melt-quenched amorphous silicon zirconium lanthanum oxide (Si0.65Zr0.3La0.05O1.975) by an ML model of a learned potential => density 3.21 g/cm³
Ir(100)/ML BiOCl contact by ML-r²SCAN+rVV10 with HSE06 band edges (remark: this method failed a lab check) => electron barrier -0.01 eV
interface of YScO3 with CaSnO3 on a (001) BiScO3 substrate by an ML model of a dielectric-dependent hybrid with spin–orbit coupling (remark: this method failed a lab check) => hole barrier from the first layer into the second 0.89 eV
SrNiFe (Imma, orthorhombic) by ML-r²SCAN+rVV10 => formation energy 0.22 eV per atom
Zr3U8TiN12 (P31m) by ML-r²SCAN => shear modulus 113 GPa
Cs2Y(HPO3)2F (P-3m1, trigonal) by ML-HSE06, on the structure from r²SCAN => electronic permittivity in HSE06 2.45
InVO2(SeO3)2 (Pm, monoclinic) by ML-r²SCAN => static dielectric constant 12.3
monolayer Bi2Se3 on Ti3C2Cl2 by ML-r²SCAN+rVV10 => unrelaxed work of separation 0.23 J/m²